# A fitted model's guesses for materials that may not exist

compound, symmetry, case, method, remark, result
Sb3AsS6, P21/m, neutral S vacancy, ML-r²SCAN+rVV10, -, vacancy-induced Δμ_tot 0.000 μB
Ta3Mn2Sc, P4/mbm, -, ML-r2SCAN, -, largest atom-resolved magnetic moment 1.90 μB
Li2AgSiO4, Pc, -, ML-r2SCAN, -, C12 64 GPa
YSeF, Cmcm, -, ML-r2SCAN, -, cohesion energy 5.65 eV/atom
amorphous Ni34Fe28B31C7, -, -, ML-r2SCAN, a learned potential made the glass, average coordination number 11.2
VSi (100), Pm-3m, -, ML-r2SCAN, -, mean in-plane tensile surface stress 2.43 N/m
C6H15F4AsS, P-1, -, ML-r²SCAN + SOC, -, spin splitting of the conduction band 0.0 meV
AlNbO4, Pbcn, -, ML-r2SCAN, -, C13 174 GPa
Na5CoH8, Cmmm, -, ML-r²SCAN shifted to the HSE06 gap, -, birefringence at 589 nm 0.0199
UCo3Ni2Ir3, I-4, -, ML-r2SCAN, -, figure of merit ρ_0λ 16.8 ×10⁻¹⁶ Ω m²
La3Sc5TiO14, P321, T/K = 300, ML-r2SCAN, -, C_V/V 2.51 MJ/(m³ K)
YZr3, P63/mmc, -, ML-r2SCAN, -, lowest plasmon excitation energy 9.0 eV
SrAu2Sb2, P21/m, -, ML-r²SCAN+rVV10, -, rms band velocity at the Fermi level 6.87 ×10⁵ m/s
CoY2SiSe6, R3, -, ML-r2SCAN, -, conduction-band effective mass parallel to the ab plane 6.3 m₀
"rhombohedral lanthanum aluminate (0001) with a hexagonal barium nickelate (11-20) overlayer, fit 3", -, -, ML-r²SCAN+rVV10, -, interface dipole -0.43 eV
Ca2BaBr6, P-31m, -, ML-r²SCAN shifted to the HSE06 gap + SOC, -, ordinary-ray index of refraction at a wavelength of 589 nm 1.76